Surrogate-model predictions

[surrogate r²SCAN+rVV10] cubic Cs(100) grown on cubic CuAu₃(100): work of separation = 1.3 J/m²
[surrogate r²SCAN+rVV10] Fm-3m Ir(111) on I4/mmm Sr2ZnN2(110) (remark: this method failed a lab check: work of separation): work of separation = 2.05 J/m²
[surrogate r²SCAN+rVV10] Na(110)–V₂C(111) interface (remark: this method has passed no lab check, and failed one on pairs that react): work of separation = 1.23 J/m²
[surrogate r²SCAN+rVV10] cubic Rb₂Se(110) grown on orthorhombic AlGaN₂(100) [wurtzite (11-20)]: work of separation = 0.67 J/m²
[surrogate r²SCAN+rVV10] hexagonal CdS(0001)A grown on rhombohedral NaYS₂(0001): work of separation = 0.71 J/m²
[surrogate r²SCAN+rVV10] trigonal SnSe₂(0001) grown on rhombohedral RbErO₂(101̄4): work of separation = 0.44 J/m²
[surrogate r²SCAN+rVV10] cubic Na(100) grown on tetragonal TaP(001): work of separation = 1.41 J/m²
[surrogate r²SCAN+rVV10] hexagonal SrAgP(101̄0) grown on orthorhombic MoO₃(100): work of separation = 0.67 J/m²